## orthorhombic Sc₃Cu₄La₄ in Fddd
ML-DFT-r2SCAN results
L*: 81

## monoclinic Zn₂Ni₂Sn₃ in C2/m
ML-DFT-r2SCAN results
L*: 82

## Ni2Pd3H in I4/mmm
ML-DFT-r2SCAN results
L*: 84

## tetragonal Zr₂Ru₅SiB₂ in P4/mbm
ML-DFT-r2SCAN results
L*: 76